Machine-learning estimates, not calculations

Compound  System  Theory  Binding energy of the complex (positive if bound) for Fermi level at the host's own trapped hole's level [eV]
monoclinic HfO2  Ag–H defect pair (Ag_Hf–H_i)  surrogate HSE06  0.12